Estimates only: a machine-learned model predicted what each named method would give, and no value below is a calculation or measurement. Some random noise has been added.

Question: For Ti-ended Ti₂AlN (0001) covered first with 9.2 atoms/nm² of S and then with Ta (110) (remark: not checked against measurements), what is the interfacial work of separation (both surfaces relaxed, impurity retained by the one that binds it more strongly) in ML-predicted r2SCAN? Answer: 2.3 J m-2.
With the ML-predicted r2SCAN functional, the relaxed separation work (lower of the values for leaving the impurity on the film or on the substrate) for the In (101)/tetragonal zirconia-structured HfO₂ (101) interface with 1/3 ML of O (remark: not checked against measurements) works out to about 1.0 J m-2.
Applied to the Rh (111)/tetragonal zirconia-structured HfO₂ (001) boundary decorated with 6.5e14 atoms/cm² of F (remark: this method failed a lab check: a work of adhesion's change between two substrates), ML-predicted r2SCAN+rVV10 gives the relaxed work of separation (impurity left on the energetically preferred surface) as about 2.0 J m-2.
This section concerns the Tl (0001)/B-ended TaB₂ (0001) interface after the addition of 1.43 ML of F (remark: not checked against measurements), whose work of adhesion (energy per area to part the interface into relaxed surfaces, leaving the impurity where the energy is lower) in ML-predicted r2SCAN is 0.04 J m-2.
The ML-predicted r2SCAN data give the interfacial work of separation for Pt (111) on SnO₂ (110) with H at 3.1 atoms per nm² between them (remark: not checked against measurements) as 0.6 J m-2.
Applied to an interface holding Cl at a coverage of 1.43 ML between Cd (0001) and Ti₂N (110) (remark: this method has passed no lab check, and failed one on pairs that react), ML-predicted r2SCAN+rVV10 gives the impurity-modified work of separation as 1.0 J m-2.
Property: relaxed separation work (lower of the values for leaving the impurity on the film or on the substrate); system: the Au (001)-on-bixbyite-structured In₂O₃ (110) interface carrying a sheet density of 1.4e15 F atoms per cm² (remark: this method failed a lab check: a work of adhesion's change between two substrates); ML-predicted r2SCAN+rVV10 value: 1.32 J m-2.
Using ML-predicted r2SCAN+rVV10, we find that the relaxed work of adhesion for Pd (111) deposited over Si at 0.88 monolayer coverage on polar orthorhombic hafnia-structured HfO₂ (210) (remark: this method failed a lab check: a work of adhesion's change between two substrates) is about 1.3 J m-2.
For the work of separation (relaxed, with the impurity staying on whichever surface gives the lower energy) of the NiAl (110)/YF₃ (010) junction incorporating Cr impurities at 9.6e14 cm⁻² (remark: not checked against measurements), ML-predicted r2SCAN yields 0.90 J m-2.
We report the ML-predicted r2SCAN+rVV10 relaxed adhesion energy (work per area to split the interface, minimized over which surface keeps the impurity) for tetragonal zirconia-structured HfO₂ (001) coated with TiAl (101), with S at 0.58 monolayer coverage at the boundary (remark: this method failed a lab check: a work of adhesion's change between two substrates) as 1.1 J m-2.
With exchange and correlation described by ML-predicted r2SCAN+rVV10, the relaxed interfacial work of separation for an overlayer of In (101) on N-ended tungsten carbide-structured TaN (0001) with a sheet density of 1.3e15 C atoms per cm² at the buried interface (remark: this method has passed no lab check, and failed one on pairs that react) is 1.0 J m-2.
What does ML-predicted r2SCAN give for the separation energy per unit area (after relaxation, impurity kept on the side that minimizes the energy) of the Rh (111)/rutile-structured TiO₂ (110) interface with B at a dose of 5.2e14 cm^-2 (remark: not checked against measurements)? 1.73 J m-2.
For reference, the ML-predicted r2SCAN+rVV10 relaxed work of separation (impurity left on the energetically preferred surface) for Os (0001) deposited over an amount of H equivalent to 1/2 ML on W-ended WC (0001) (remark: this method has passed no lab check, and failed one on pairs that react) is 4.5 J m-2.
The value we adopt for the ML-predicted r2SCAN+rVV10 separation energy per unit area (after relaxation, impurity kept on the side that minimizes the energy) of a layer of Nb (110) on a substrate of B-ended Ta₂B (001) with Ti at 0.89 monolayer coverage sandwiched between them (remark: this method has passed no lab check, and failed one on pairs that react) is 4.14 J m-2.
The predicted relaxed adhesion energy (work per area to split the interface, minimized over which surface keeps the impurity) for the interface between Ga (010) and WSi-ended W₅Si₃ (110) containing 7.0e14 atoms/cm² of N (remark: this method has passed no lab check, and failed one on pairs that react), using ML-predicted r2SCAN+rVV10, is 2.20 J m-2.
Applied to NiSi (111) coated with Bi (0001), with 0.86 ML of Cl at the boundary (remark: this method has passed no lab check, and failed one on pairs that react), ML-predicted r2SCAN+rVV10 gives the relaxed adhesion energy (work per area to split the interface, minimized over which surface keeps the impurity) as 0.5 J m-2.
